Formula & Functional & Remark & Young's modulus E [GPa] \\
\hline
amorphous Sn67Ge20Zn13 oxide & ML-r2SCAN+rVV10 & a learned potential made the glass & 112 \\
amorphous Si55La45 oxide & ML-r2SCAN+rVV10 & a learned potential made the glass & 75 \\
amorphous Ti-Si-O (44 at.% Si and 9 at.% O, balance Ti, ρ = 2.482 g/cm³) & ML-r2SCAN+rVV10 & a learned potential made the glass & 155 \\
amorphous Al51Hf39Si10 oxide & ML-r2SCAN+rVV10 & a learned potential made the glass & 143 \\
amorphous S-Hf-As (10 at.% Hf and 4 at.% As, balance S) & ML-r2SCAN+rVV10 & a learned potential made the glass & 14.1 \\
amorphous aluminum phosphorus silicon oxide (Al₀.₆P₀.₂₇Si₀.₁₃O₁.₈₃₅) & ML-r2SCAN+rVV10 & a learned potential made the glass & 92 \\
amorphous C-B (4 at.% B, balance C, ρ = 2.369 g/cm³) & ML-r2SCAN+rVV10 & a learned potential made the glass & 317 \\
amorphous aluminum hafnium silicon oxide (Al₀.₆₇Hf₀.₂₆Si₀.₀₇O₁.₆₆₅) & ML-r2SCAN+rVV10 & a learned potential made the glass & 149 \\
amorphous C90B6N4 at 2.814 g/cm³ & ML-r2SCAN+rVV10 & a learned potential made the glass & 526 \\
amorphous Fe79Y18Na3 oxynitride with 58% N & ML-r2SCAN+rVV10 & a learned potential made the glass & 115 \\
amorphous Na-Se-Sb (29 at.% Se and 28 at.% Sb, balance Na) & ML-r2SCAN+rVV10 & a learned potential made the glass & 26.0 \\
amorphous Si₀.₆₅₇B₀.₁₇₉N₀.₁₆₄:H (33 at.% H, ρ = 1.971 g/cm³) & ML-r2SCAN+rVV10 & a learned potential made the glass & 74 \\
amorphous Se-Ge-Sb-Ag (21 at.% Ge, 20 at.% Sb and 5 at.% Ag, balance Se) & ML-r2SCAN+rVV10 & a learned potential made the glass & 23.1 \\
amorphous Fe66P25B9 & ML-DFT (r2SCAN) & a learned potential made the glass; the modulus is about 15% above a fully relaxed glass's & 157 \\
amorphous magnesium germanium strontium oxide (Mg₀.₆Ge₀.₂₉Sr₀.₁₁O₁.₂₉) & ML-r2SCAN+rVV10 & a learned potential made the glass & 98 \\
amorphous Fe-Zr-Ta (24 at.% Zr and 7 at.% Ta, balance Fe) & ML-DFT (r2SCAN) & a learned potential made the glass; the modulus is about 15% above a fully relaxed glass's & 114 \\
amorphous indium hafnium aluminum oxide (In₀.₇₄Hf₀.₁₅Al₀.₁₁O₁.₅₇₅) & ML-r2SCAN+rVV10 & a learned potential made the glass & 115 \\
amorphous O-Si (37 at.% Si, balance O) & ML-r2SCAN+rVV10 & a learned potential made the glass & 69 \\
amorphous Si64Zr21Al15 oxynitride with 50% N & ML-r2SCAN+rVV10 & a learned potential made the glass & 155 \\
amorphous aluminum tungsten zirconium tantalum oxide (Al₀.₆₈W₀.₁₈Zr₀.₀₇Ta₀.₀₇O₁.₈₇₅) & ML-r2SCAN+rVV10 & a learned potential made the glass & 111 \\
amorphous Hf32Zr31Ti20La17 oxide & ML-r2SCAN+rVV10 & a learned potential made the glass & 124 \\
amorphous hafnium titanium yttrium oxide (Hf₀.₇₃Ti₀.₁₆Y₀.₁₁O₁.₉₄₅) & ML-r2SCAN+rVV10 & a learned potential made the glass & 143 \\
amorphous Hf₁₈.₅Y₁₄.₄Si₄.₁O₅₅.₄N₇.₆ & ML-r2SCAN+rVV10 & a learned potential made the glass & 128 \\
amorphous Al₃₅.₆Y₇.₈O₃₉.₆N₁₇ & ML-r2SCAN+rVV10 & a learned potential made the glass & 158 \\